Estimated by a model fitted to DFT

Q: What does ML-r2SCAN+rVV10 give for orthorhombic YGe(010)/orthorhombic VB(010)?
A: The ideal work of separation (W_sep) is 3.12 J m-2.

Task: estimate the ML-r2SCAN+rVV10 result for Fm-3m Ag(111) on Pm-3m CoGa(111).
Answer: ideal work of separation (W_sep) 2.51 J m-2

Q: What does ML-r2SCAN+rVV10 give for P63/mmc La(0001) on Cmcm Al2TiO5(011) (remark: this method failed a lab check: work of separation)?
A: The ideal work of separation (W_sep) is 1.29 J m-2.

Q: What does ML-r2SCAN+rVV10 give for Cu(001) on TiAl-ended Ti3AlC(111) (antiperovskite structure) (remark: this method has passed no lab check, and failed one on pairs that react)?
A: The separation work is 3.79 J m-2.

Q: What does ML-r2SCAN+rVV10 give for the interface between Rh(001) and TeO2(101) (remark: this method failed a lab check: a work of adhesion's change between two substrates)?
A: The separation work is 1.26 J m-2.

Task: estimate the ML-r2SCAN+rVV10 result for cubic SrN2O6(110)/cubic ErNiSb(110).
Answer: ideal work of separation (W_sep) 1.06 J m-2

Q: What does ML-r2SCAN+rVV10 give for Hf(0001) on Ga2O3(11−20) (corundum structure) (remark: this method failed a lab check: a work of adhesion's change between two substrates)?
A: The separation work is 4.03 J m-2.

Task: estimate the ML-r2SCAN+rVV10 result for trigonal GeO2(10-10)/cubic AlP(110).
Answer: ideal work of separation (W_sep) 2.06 J m-2

Task: estimate the ML-r2SCAN+rVV10 result for Fm-3m Li3Sb(110) on Amm2 La4O4Se3(110).
Answer: ideal work of separation (W_sep) 1.56 J m-2

Q: What does ML-r2SCAN+rVV10 give for TiO2(110) (P42/mnm)/orthorhombic Rb2S3(110)?
A: The ideal work of separation (W_sep) is 0.43 J m-2.

Q: What does ML-r2SCAN+rVV10 give for P2/c YTaO4(001) on Fm-3m MgS(100)?
A: The ideal work of separation (W_sep) is 1.51 J m-2.

Q: What does ML-r2SCAN+rVV10 give for rhombohedral LiTaO3(11-20)/monoclinic In2Si2O7(010)?
A: The ideal work of separation (W_sep) is 1.42 J m-2.

Q: What does ML-r2SCAN+rVV10 give for Os(0001) on KMgF3(110) (cubic perovskite structure) (remark: this method failed a lab check: a work of adhesion's change between two substrates)?
A: The separation work is 0.56 J m-2.

Task: estimate the ML-r2SCAN+rVV10 result for tetragonal NdOCl(001)/tetragonal InGaP2(001) [zincblende (100)].
Answer: ideal work of separation (W_sep) 0.46 J m-2

Task: estimate the ML-r2SCAN+rVV10 result for tetragonal ZrO2(001)/cubic Sc4C3(100).
Answer: ideal work of separation (W_sep) 1.97 J m-2

Q: What does ML-r2SCAN+rVV10 give for cubic CuI(110)/monoclinic As2S3(010)?
A: The ideal work of separation (W_sep) is 0.33 J m-2.

Task: estimate the ML-r2SCAN+rVV10 result for cubic LaSn3(100)/tetragonal TaAs(001).
Answer: ideal work of separation (W_sep) 3.29 J m-2

Q: What does ML-r2SCAN+rVV10 give for orthorhombic TiSi(001)/orthorhombic NbB(001)?
A: The ideal work of separation (W_sep) is 3.59 J m-2.

Task: estimate the ML-r2SCAN+rVV10 result for hexagonal AuSn(10-10)/tetragonal CdSnP2(110) (remark: this method failed a lab check: work of separation).
Answer: ideal work of separation (W_sep) 1.35 J m-2

Task: estimate the ML-r2SCAN+rVV10 result for Immm V3B4(001) on Pm-3m MgPd(110).
Answer: ideal work of separation (W_sep) 2.95 J m-2

Task: estimate the ML-r2SCAN+rVV10 result for cubic NiMnSb(100)/orthorhombic Nd2S3(101) (remark: this method failed a lab check: work of separation).
Answer: ideal work of separation (W_sep) 1.5 J m-2

Q: What does ML-r2SCAN+rVV10 give for R-3m RbDyO2(0001) on Fd-3m Si(111)?
A: The ideal work of separation (W_sep) is 0.51 J m-2.

Task: estimate the ML-r2SCAN+rVV10 result for Pm-3m NdZn(110) on I4/mmm Ba2HfS4(110) (remark: this method failed a lab check: work of separation).
Answer: ideal work of separation (W_sep) 1.23 J m-2

Q: What does ML-r2SCAN+rVV10 give for Li(110) on LaPO4(010) (monazite structure) (remark: this method failed a lab check: a work of adhesion's change between two substrates)?
A: The separation work is 0.81 J m-2.